| Formula | Symmetry | Case | Functional | Remark | Result |
|---|---|---|---|---|---|
| BaAuIn | P-62m, hexagonal | - | ML-DFT (r2SCAN) | - | E_coh with spin-orbit coupling 3.30 eV/atom |
| stannite Ag2ZnGeSe4 | - | Zn antisite on the Ge site (Zn(Ge)) | ML-r²SCAN+rVV10 with HSE06 band edges | further charges may be stable | (0/-) defect level below the bottom of the conduction band 0.65 eV |
| MnV2Ga3WO12 | P1 | - | ML-r²SCAN+U | - | Debye temperature from the first moment of the phonon density of states 731 K |
| Fd-3m PrMg2(110) on Cmc21 Cs2S3(010) | - | - | ML-r²SCAN+rVV10 | - | dipole-induced potential shift at the interface 1.53 eV |
| LiK2PaS4 | P2/m, monoclinic | - | ML-r²SCAN+rVV10 shifted to the HSE06 gap | - | photon energy at which the direct absorption coefficient reaches 1 μm⁻¹ 3.01 eV |
| ScNi2Zr6 | Immm, orthorhombic | - | ML-DFT (r2SCAN) | - | 650 nm reflectance 59.8 % |
| Zr3Mn3Ge8W8 | Immm, orthorhombic | - | ML-DFT (r2SCAN) | - | bulk modulus −V(∂P/∂V) 189 GPa |
| V4Au23 | P63/mmc, hexagonal | (10-10) slab | ML-DFT (r2SCAN) | - | isotropic part of the surface stress tensor (positive for tension) 1.62 N/m |
| C17H19BrO3 | P21, monoclinic | - | ML-r²SCAN+rVV10 | - | spacing of the two lowest CBs 0.00 eV |
| praseodymium indate | Pnma, orthorhombic | - | ML-DD-r²SCANH with spin-orbit coupling | 4f levels left out | DD-r²SCANH direct–fundamental gap difference Eg,dir − Eg 0.013 eV |
| CaTiAg2 | P4/mmm, tetragonal | - | ML-DFT (r2SCAN) | - | C11 89 GPa |
| Au9Sb8O24 | Pm | - | ML-DFT (r2SCAN) | - | ρ 8.59 g/cc |
| Sc2ZrZn3 | P4/mmm, tetragonal | - | ML-DFT (r2SCAN) | - | Debye temperature θD 370 K |
| SnAl2S4 | Pm-3n, cubic | - | ML-r²SCAN shifted to the HSE06 gap | - | photon energy at which the direct absorption coefficient reaches 1 μm⁻¹ 3.03 eV |
| BaNiZn | Pnma | - | ML-DFT (r2SCAN) | - | absorption cross section per unit volume of a small sphere in water from 400 to 700 nm 21.7 μm²/μm³ |
| Li7AsO2 | Fd-3m, cubic | - | ML-GW (G0W0 from r²SCAN) | - | estimated minimum direct energy gap 3.85 eV |
| MgCoRh2C | P4/mmm, tetragonal | - | ML-DFT (r2SCAN) | - | imaginary part of the interband dielectric function at 2 eV 24.2 |
| Be2Ag7Sn2 | P3 | - | ML-DFT (r2SCAN) | - | 550 nm reflectance 67.2 % |
| RbAg2YF6 | R3 | - | ML-r²SCAN+rVV10 shifted to the HSE06 gap | - | 589 nm absorption coefficient due to k-conserving transitions 0.0 per μm |
| Y3PdAl3Ge2 | P-62m, hexagonal | - | ML-DFT (r2SCAN) | - | light transmittance τv of a 10 nm layer 21.2 % |
| Cu2Sc2Ge4O13 | P21/m, monoclinic | - | ML-DFT (r2SCAN) | - | me* (DOS) 16.4 m_0 |
| Li2MnSbO6 | P1 | - | ML-hybrid DFT (HSE06) | - | n 2.38 |
| Ta2AlInIr2 | P-62m, hexagonal | - | ML-DFT (r2SCAN) | - | bulk modulus −V(∂P/∂V) 205 GPa |
| Y3NbO7 | P-1, triclinic | calculated at 300 K | ML-DFT (r2SCAN) | - | constant-volume heat capacity 2.49 MJ/(m³ K) |
| SrTi2O4 | I41/a, tetragonal | - | ML-r²SCAN+U | - | effective hole mass for density of states calculations 17.2 m_0 |
| Cu6Sn5(100) [C2/c] on TbHg(100) [Pm-3m] | - | - | ML-r²SCAN+rVV10 | - | smallest cross-interface atomic separation 2.74 Å |
| YAuSn | P63mc, hexagonal | - | ML-DFT (r2SCAN) | - | imaginary part of the interband dielectric function at 1 eV 11.0 |
| Ba3Ni5Ga2O11 | F-43m, cubic | - | ML-DFT (r2SCAN) | - | largest phonon frequency in the Brillouin zone 698 cm-1 |
| KSb2O4(AsO4) | P3m1, trigonal | - | ML-DFT (r2SCAN) | - | bulk modulus −V(∂P/∂V) 61 GPa |
| KLu(SO3)2 | Cm, monoclinic | - | ML-r²SCAN + SOC | - | valence-band spin splitting 0.27 meV |
| Sc3Ir7P4 | C2/m | - | ML-DFT (r2SCAN) | - | imaginary part of the interband dielectric function at 1 eV 20.5 |
| CaCu5Au6 | Immm, orthorhombic | - | ML-DFT (r2SCAN) | - | bare intraband plasma frequency ħω_p 6.08 eV |